Estimated by a model fitted to DFT

Crystal, Symmetry, System, Functional, Remark, Result
o-hafnium oxide, Pca2₁, W–vacancy defect pair (WHf–VO), ML-predicted HSE06, shallow levels aren't counted, transition level above valence band (-2/-3) 5.03 eV
4H-silicon carbide, -, vacancy–Co defect pair (Vac_{C}–Coᵢ), estimated HSE06, shallow levels aren't counted, transition level above valence band (+2/+1) 0.79 eV
ordered Hf₀.₅Zr₀.₅O₂, Pc, "As–Sr defect pair (AsZr–SrHf), an ordered alloy", surrogate HSE06, shallow levels aren't counted, transition level above valence band (-3/-5) 5.04 eV
monoclinic zirconia, -, Ca–O defect pair (Ca_{Zr}–Oᵢ), ML-HSE06, shallow levels aren't counted, transition level above valence band (+1/0) 0.84 eV
C, Fd-3m, Ge on C's site next to interstitial Mn, ML-estimated HSE06, shallow levels aren't counted, transition level above valence band (+1/0) 3.91 eV
InGaZnO4, P2/m, "Na on In's site next to S on O's site, an ordered alloy", estimated HSE06, shallow levels aren't counted, transition level above valence band (0/-2) 1.99 eV
zinc blende gallium arsenide, F4̄3m, C–Nb defect pair (CGa–NbGa), surrogate HSE06, shallow levels aren't counted, transition level above valence band (+1/0) 1.17 eV
h-BN, P63/mmc, Ge on B's site next to interstitial Na, ML-predicted HSE06, shallow levels aren't counted, transition level above valence band (+2/+1) 2.05 eV